Estimated by a model fitted to DFT

At the estimated HSE06 level, Co on C's site next to interstitial K in 4H-SiC shows a E_B (neutral) of 2.31 eV.

According to estimated HSE06, interstitial C next to a Na atom at an interstitial site in diamond cubic Si (Fd-3m) has a binding energy of the pair in charge state +1 of 0.64 eV.

At the ML-predicted HSE06 level, Te occupying one Sb site as a nearest neighbour of one Na atom in an interstitial position in zinc-blende GaSb shows a binding energy of the neutral pair of 0.05 eV.

According to ML-HSE06, a complex of Mg at a W site and an O_i interstitial in bulk 2H-WSe2 has a binding energy (positive if they attract) (Mg_W(-2) + O_i(0) → Mg_W–O_i(-2)) of 0.51 eV.

According to ML-predicted HSE06, Sb on Al's site next to Ti on Al's site in wurtzite AlN (P63mc) has a complex binding energy, Sb_Al(0) + Ti_Al(-1) → Sb_Al–Ti_Al(-1) of 0.71 eV.

According to ML-estimated HSE06, the 1NN complex of the S-on-N substitution with I occupying one N site in bulk hexagonal BN has a binding energy of the pair in charge state +3 of -1.6 eV.

According to surrogate HSE06, a Mn_Ga substitution next to interstitial O in alpha-GaN has a reaction energy gain for Mn_Ga(-1) + O_i(0) → Mn_Ga–O_i(-1) of 0.44 eV.

At the ML-HSE06 level, substitutional Cu on the Si site paired with the Be_i defect at nearest-neighbour distance in α-quartz SiO2 shows a binding energy (positive if they attract) (Fermi level at the conduction band's bottom) of 1.65 eV.

At the ML-estimated HSE06 level, an Y_C substitution paired with interstitial lithium in C (Fd-3m) shows a neutral-state association energy of 5.3 eV.

According to ML-estimated HSE06, the Hf_Ga-Be_i pair in zinc-blende GaAs has a complex binding energy, Hf_Ga(+1) + Be_i(+2) → Hf_Ga–Be_i(+3) of -0.57 eV.

At the ML-estimated HSE06 level, the nearest-neighbour configuration of a single O interstitial and substitutional Sc on the In site in bixbyite In2O3 (Ia-3) shows a binding energy (positive if they attract) (Sc_In(0) + O_i(0) → Sc_In–O_i(0)) of 0.56 eV.

According to ML-predicted HSE06, one Cd atom in place of a host Hf atom with the K interstitial as its nearest neighbour in monoclinic HfO2 has a pair binding energy for a Fermi level at mid-gap of 1.04 eV.